At the ML-r2SCAN+rVV10 level, Ge₄₀Se₄₃Te₁₇ glass (remark: a learned potential made the glass) shows a mass density ρm of 4.7 g/cm^3. At the ML-r2SCAN level, LuCa₂SbO₆ in R3 shows a static relative permittivity of 14.